Machine-learning estimates, not calculations

1. zinc-blende InP, substitutional Cl on the P sublattice next to P in place of one In atom: ML-HSE06 binding energy in the neutral charge state 1.53 eV
2. hexagonal La2O3, Zn at a site normally held by La and Ge substituting for La side by side: ML-HSE06 energy gain upon Ge_La(+1) + Zn_La(+2) → Ge_La–Zn_La(+3) 0.46 eV
3. β-Si3N4, mobile interstitial Sc, q = +1: ML-predicted HSE06 migration barrier 0.37 eV
4. tetragonal SrTiO3 (I4/mcm), Hf_Ti-Mo_Sr complex: ML-HSE06 binding energy (positive if they attract) (Hf_Ti(0) + Mo_Sr(+1) → Hf_Ti–Mo_Sr(+1)) 0.02 eV
5. SiO2 (P3221), migration of interstitial antimony, α-quartz, charge 0: ML-predicted r2SCAN migration barrier 0.62 eV
6. InGaZnO4 (P2/m), single Li atom replacing Zn as a nearest neighbour of substitutional Sr on the Zn site, an ordered alloy: estimated HSE06 reaction energy gain for Li_Zn(+1) + Sr_Zn(0) → Li_Zn–Sr_Zn(+1) 0.61 eV
7. monoclinic ZrO2, Ga substituting for Zr immediately neighbouring the Cu_Zr substitutional defect: ML-predicted HSE06 (remark: shallow levels aren't counted) transition level for 0/-1 relative to the VBM 1.06 eV
8. alpha-Al2O3 (R-3c), Be_Al-W_Al complex: ML-predicted HSE06 energy gain upon Be_Al(-1) + W_Al(+1) → Be_Al–W_Al(0) 0.65 eV
9. Si2N2O (Cmc21), K_Si-H_i pair: estimated HSE06 binding energy (positive if they attract) (K_Si(-2) + H_i(+1) → K_Si–H_i(-1)) 3.32 eV
10. Ge (Fd-3m), +1 state of Te_i, diamond-cubic: estimated HSE06 rate-limiting migration barrier 1.32 eV
11. anatase (titanium dioxide), interstitial vanadium paired with interstitial fluorine: estimated DFT-HSE06 binding energy (Fermi level at the host's own trapped hole's level, > 0 is attractive) -0.02 eV
12. hafnon, HfSiO4, Co at an interstitial site with a single Mn atom replacing Hf as its nearest neighbour: surrogate HSE06 (remark: shallow levels aren't counted) ε(-3/-4) above the valence band maximum 7.19 eV
13. wurtzite AlN, Fe on Al's site next to Y on Al's site: ML-estimated HSE06 binding energy for all-neutral constituents 0.09 eV
14. polar orthorhombic HfO2, one As atom in place of a host O atom paired with La on the Hf sublattice at nearest-neighbour distance: surrogate HSE06 binding energy at E_F = the host's own trapped hole's level 0.98 eV
15. zinc-blende GaAs (F-43m), sulfur atom occupying an arsenic site beside substitutional cadmium on the gallium sublattice: ML-estimated HSE06 binding energy of the complex formed via Cd_Ga(-1) + S_As(+1) → Cd_Ga–S_As(0) 0.65 eV
16. 4H-SiC, Be_Si substitutional defect in the first coordination shell of Hf on the C sublattice: ML-HSE06 fixed-charge binding energy for Be_Si(0) + Hf_C(+2) → Be_Si–Hf_C(+2) 3.63 eV
17. diamond, bismuth at a carbon site paired with nitrogen substituting for carbon: ML-predicted HSE06 binding energy (positive if they attract) (Bi_C(-1) + N_C(-1) → Bi_C–N_C(-2)) 2.22 eV
18. silicon, As_Si–V_Si pair in charge state +1: ML-HSE06 migration barrier 1.1 eV
19. SnO, +2 state of Be atom at an interstitial site, tetragonal: ML-estimated r2SCAN migration barrier 0.74 eV
20. ceria (CeO2) (Fm-3m), Hf on the Ce sublattice paired with a single Li atom replacing Ce at nearest-neighbour distance: surrogate HSE06 energy released by the reaction Hf_Ce(0) + Li_Ce(-3) → Hf_Ce–Li_Ce(-3) 0.34 eV
21. wurtzite GaN, Cd on Ga's site next to Nb on Ga's site: surrogate HSE06 E_B (neutral) 2.92 eV
22. Y2O3 (Ia-3), migration of interstitial nitrogen, bixbyite, charge -1: surrogate HSE06 migration barrier 1.68 eV
23. zinc-blende GaSb, Al on Ga's site next to a vacancy of Ga: ML-predicted HSE06 binding energy for Al_Ga(0) + v_Ga(-2) → Al_Ga–v_Ga(-2) 0.06 eV
24. cubic Sc2O3, Li on Sc's site next to Zn on Sc's site: ML-estimated HSE06 (remark: shallow levels aren't counted) transition level below conduction band (+1/0) 4.95 eV
25. quartz-type GeO2, 1NN complex of the Be interstitial with the Ge monovacancy: ML-predicted HSE06 pair binding energy at total charge 0 4.85 eV
26. CaF2, interstitial Ta atoms in charge state +5, fluorite-type: surrogate r2SCAN long-range migration barrier 3.51 eV
27. ZnO, Br_i(+3), wurtzite: ML-r2SCAN migration barrier 0.9 eV
28. HfZrO4 (Pc), La on Zr's site next to interstitial N, an ordered alloy: surrogate HSE06 binding energy (positive if they attract) (La_Zr(-1) + N_i(+1) → La_Zr–N_i(0)) 0.54 eV
29. Cu2O (Pn-3m), Ag on Cu's site next to I on O's site: ML-predicted HSE06 (remark: shallow levels aren't counted) thermodynamic +1/0 level above the valence band 1.37 eV
30. CuAu-type InGaAs2, substitutional K on the In sublattice next to P replacing an In atom, an ordered alloy: estimated HSE06 E_B (neutral) 2.07 eV
31. monoclinic Ga2O3, first-neighbour pair formed by a single Cr interstitial and substitutional Si on the Ga site: estimated HSE06 (remark: shallow levels aren't counted) transition level above valence band (+4/+3) 1.08 eV
32. bulk 2H-MoS2, single Li interstitial with the Mg_Mo substitutional defect as its nearest neighbour: ML-HSE06 (remark: shallow levels aren't counted) (0/-1) level measured from the valence band maximum 0.12 eV